Machine-learning estimates (not calculations)

intermetallic La$_4$Al$_{10}$Ni$_3$Pd$_3$ in P-42m | ML-DFT-r2SCAN | bulk resistivity at room temperature 51 uOhm cm